Estimated by a model fitted to DFT

surrogate r2SCAN+rVV10 gives monoclinic MgWO₄(010) covered by hexagonal TaSi₂(101̄0) (remark: this method failed a lab check: work of separation) an interface separation energy of 1.19 J m⁻².

surrogate r2SCAN+rVV10 gives P2/c ScNbO4(010) on P212121 Ag2GeO3(010) an interface separation energy of 1.39 J m⁻².

surrogate r2SCAN+rVV10 predicts that tetragonal MoSi₂(101) covered by tetragonal W₂B(211) has an interface separation energy of 4.48 J m⁻².

surrogate r2SCAN+rVV10 predicts that Sr(111) on an α-cristobalite-structured SiO₂(001) substrate (remark: this method failed a lab check: a work of adhesion's change between two substrates) has a work of interfacial separation per unit area of 2.63 J m⁻².

surrogate r2SCAN+rVV10 predicts that D0a Cu₃Al(001) covered by trigonal SiTe₂(101̄0) has an interface separation energy of 1.13 J m⁻².

surrogate r2SCAN+rVV10 predicts that I4/mcm Zr2Ni(211) on Pm-3m HfIr3(100) has an interface separation energy of 5.64 J m⁻².

surrogate r2SCAN+rVV10 gives cubic AuZn(110) covered by orthorhombic Ti₆Ge₅(010) an interface separation energy of 2.52 J m⁻².

surrogate r2SCAN+rVV10 gives monoclinic CoGe(100) covered by cubic YPd₃(110) an interface separation energy of 3.09 J m⁻².

surrogate r2SCAN+rVV10 gives tetragonal BaWO₄(101) covered by β-Co(110) (remark: this method failed a lab check: work of separation) an interface separation energy of 0.69 J m⁻².

surrogate r2SCAN+rVV10 gives rhombohedral Bi₂Te₂Se(0001) covered by α-Ga(100) (remark: this method failed a lab check: work of separation) an interface separation energy of 0.45 J m⁻².

surrogate r2SCAN+rVV10 gives F-43m VFeSb(110) on Fm-3m Tl2PtCl6(110) an interface separation energy of 1.7 J m⁻².

surrogate r2SCAN+rVV10 predicts that orthorhombic AlInN₂(100) [wurtzite (11-20)] covered by B2 HoHg(110) (remark: this method failed a lab check: work of separation) has an interface separation energy of 2.43 J m⁻².

surrogate r2SCAN+rVV10 predicts that rhombohedral HgIn(011̄2) covered by cubic NiAl(110) has an interface separation energy of 1.69 J m⁻².

surrogate r2SCAN+rVV10 gives hexagonal MoSe₂(0001) covered by MgCu2-type YNi₂(111) (remark: this method failed a lab check: work of separation) an interface separation energy of 1.64 J m⁻².

surrogate r2SCAN+rVV10 predicts that Pm-3m NbRh3(100) on Pm-3n Mo3Si(100) has an interface separation energy of 4.71 J m⁻².

surrogate r2SCAN+rVV10 gives orthorhombic Zr₂Se(010) covered by orthorhombic Hf₃AlN(001) an interface separation energy of 2.8 J m⁻².

surrogate r2SCAN+rVV10 gives R-3m Ti5Al2C3(0001) on Fm-3m NaI(100) (remark: this method failed a lab check: work of separation) an interface separation energy of 0.8 J m⁻².

surrogate r2SCAN+rVV10 predicts that orthorhombic ZrSi(111) covered by cubic ThN(100) has an interface separation energy of 1.76 J m⁻².

surrogate r2SCAN+rVV10 predicts that Bi(0001) on NbN(001) (rock salt structure) (remark: this method has passed no lab check, and failed one on pairs that react) has a work of interfacial separation per unit area of 0.86 J m⁻².

surrogate r2SCAN+rVV10 predicts that SiO₂(001) [I4̄2d] covered by orthorhombic CuSe₂(010) (remark: this method failed a lab check: work of separation) has an interface separation energy of 0.88 J m⁻².

surrogate r2SCAN+rVV10 predicts that cubic Co₂MnGa(100) covered by body-centered cubic Ta(100) has an interface separation energy of 5.09 J m⁻².

surrogate r2SCAN+rVV10 gives Ti(0001) on a CoSi₂(111) substrate (remark: this method has passed no lab check, and failed one on pairs that react) a work of interfacial separation per unit area of 4.59 J m⁻².

surrogate r2SCAN+rVV10 gives hexagonal TiSe(101̄0) covered by MgCu2-type YPt₂(100) an interface separation energy of 1.93 J m⁻².

surrogate r2SCAN+rVV10 predicts that Pm-3m SmRh(110) on Pm-3m SrTl(110) has an interface separation energy of 1.69 J m⁻².

surrogate r2SCAN+rVV10 gives R-3m PtTe(0001) on Pnnm RuSb2(101) (remark: this method failed a lab check: work of separation) an interface separation energy of 1.09 J m⁻².

surrogate r2SCAN+rVV10 gives palmierite-type Ba₃V₂O₈(0001) covered by rhombohedral Y₂C(0001) (remark: this method failed a lab check: work of separation) an interface separation energy of 0.6 J m⁻².

surrogate r2SCAN+rVV10 gives β-Mn-type Mo₃Al₂C(100) covered by monoclinic Ta₂Se₃(101̄) an interface separation energy of 1.55 J m⁻².

surrogate r2SCAN+rVV10 gives hexagonal MoP(0001) covered by rhombohedral Bi(011̄2) an interface separation energy of 3.35 J m⁻².

surrogate r2SCAN+rVV10 predicts that cubic YNiBi(110) covered by hexagonal AlB₂(0001) (remark: this method failed a lab check: work of separation) has an interface separation energy of 2.19 J m⁻².

surrogate r2SCAN+rVV10 predicts that orthorhombic AlGaN₂(100) [wurtzite (11-20)] covered by rhombohedral MgPdF₆(011̄2) has an interface separation energy of 2.5 J m⁻².

surrogate r2SCAN+rVV10 predicts that cubic LaSn₃(110) covered by orthorhombic Nb₃B₄(001) has an interface separation energy of 2.92 J m⁻².

surrogate r2SCAN+rVV10 predicts that I-43d Y2C3(110) on Fm-3m Ni(110) has an interface separation energy of 3.48 J m⁻².